# Surrogate-model predictions (not calculations)

Mn$_{2}$NiCuSb$_{2}$ (R3m) was studied in ML-r²SCAN, where its transport spin polarization P$_{t}$ equals 97 %.
Within ML-r²SCAN, LaCr$_{2}$Zn$_{20}$ (Fd$\bar{3}$m) is found to have a transport spin polarization P$_{t}$ of 5 %.
Within ML-r²SCAN+U, Sr$_{6}$MgFe$_{2}$WO$_{14}$ (P4/n) is found to have a transport spin polarization P$_{t}$ of 100 %.
La$_{8}$Fe$_{3}$Co$_{5}$Ni$_{9}$Pt$_{3}$ (Pnma) was studied in ML-r²SCAN, where its transport spin polarization P$_{t}$ equals 32 %.
Within ML-r²SCAN, CrCoNi$_{2}$ (Cmcm) is found to have a transport spin polarization P$_{t}$ of 17 %.
NaMnSeO$_{6}$ (P$\bar{3}$1c) was studied in ML-r²SCAN, where its transport spin polarization P$_{t}$ equals 100 %.
ZrCu2GeTe3Se (P-4m2) was studied in ML-r²SCAN, where its transport spin polarization P$_{t}$ equals 4 %.
Within ML-r²SCAN, Ca$_{3}$Ir (P6$_{3}$/mmc) is found to have a transport spin polarization P$_{t}$ of -5 %.
Within ML-r²SCAN, Y$_{7}$Cu$_{2}$Te$_{2}$ (Imm2) is found to have a transport spin polarization P$_{t}$ of 15 %.
TaFe$_{7}$ (P$\bar{6}$m2) was studied in ML-r²SCAN, where its transport spin polarization P$_{t}$ equals 29 %.
Within ML-r²SCAN, Ca$_{2}$LuMg$_{2}$Bi$_{2}$IrRu (P1) is found to have a transport spin polarization P$_{t}$ of 13 %.
CrCo$_{7}$Ir$_{4}$Rh$_{8}$ (C2/m) was studied in ML-r²SCAN, where its transport spin polarization P$_{t}$ equals -4 %.
Ba2LaCe2Cu4Ag3P6 (P-3m1) was studied in ML-r²SCAN, where its transport spin polarization P$_{t}$ equals 4 %.
Within ML-r²SCAN, Sn5Ni (C2/m) is found to have a transport spin polarization P$_{t}$ of 15 %.
BaNiRhZn (R3m) was studied in ML-r²SCAN, where its transport spin polarization P$_{t}$ equals 18 %.
Within ML-r²SCAN, Co2AlSi (Fm-3m) is found to have a transport spin polarization P$_{t}$ of 74 %.